In place of calculations or measurements, all entries below give a machine-learned model's estimate of what the named method would yield. Some random noise has been added.

The surrogate r2SCAN number for the segregation energy (minimum dopant energy over interface sites minus its energy within the semiconductor) of an interface between Zr5Ge3 and Si(111) containing Bi substituting for Si (remark: an idealized interface) is -0.9 eV.
Surrogate HSE06 puts the defect binding energy (pair and separate parts all uncharged, positive means bound) for the 1NN complex of N on a host lattice site with the N_i defect in Si at 2.0 eV.
Next is the Nb(110)/Ti-ended Mn5Si3-type Ti5Si3(0001) junction incorporating an amount of S equivalent to 1/4 ML (remark: not checked against measurements), where surrogate r2SCAN puts the relaxed work of separation at 2.6 J/m².
For the interstitial trapping energy for a vacancy with four N on neighbouring lattice sites in Si (Fd-3m) with interstitial Ti attached (remark: all defects neutral), the surrogate HSE06 value is 0.83 eV.
The surrogate HSE06 value of the neutral-pair binding energy for a complex of Co at an interstitial site and one Br atom in place of a host Si atom at nearest-neighbour separation in Si is 1.4 eV.
For an interstitial H atom placed at the RhSi-on-Ge(001) interface (remark: an idealized interface), the segregation energy at the surrogate r2SCAN level of theory is about -1.00 eV.
The value we adopt for the surrogate r2SCAN relaxed work of separation of Ca(001) in contact with WC-ended W2C(110) (ζ-Fe2N structure) across an interface containing P at a coverage of 1.88 ML (remark: not checked against measurements) is 1.6 J/m2.
For SiGe (F-43m) with one Nb atom in place of a host Si atom sitting right next to an interstitial Mn atom, surrogate HSE06 gives the pair dissociation energy (energy needed to split the neutral pair into isolated neutral defects) as 1.3 eV.
The table lists the surrogate r2SCAN segregation energy per dopant atom for the Pt2Si/Si(111) heterointerface hosting one C atom in place of a host Si atom (remark: an idealized interface) as 1.38 eV.
The predicted association energy (energy released on pairing, with all species neutral) for the nearest-neighbour configuration of the Fe_i defect and the Sc-on-Hf substitution in HfSiO4, using surrogate HSE06, is 6.22 eV.
As for a complex of a single Mg atom replacing Si and Re substituting for Si at nearest-neighbour separation in silicon, the binding energy (drop in energy from two distant neutral defects to one neutral pair) with surrogate HSE06 comes out at about 1.3 eV.
The entry for an interstitial H atom at the Ge(001) face beneath a layer of amorphous La0.6Al0.4O1.5 (remark: an idealized interface; a learned potential made the glass) records the surrogate r2SCAN dopant segregation energy (positive if the dopant prefers the semiconductor interior to every interface site) as about -1.42 eV.
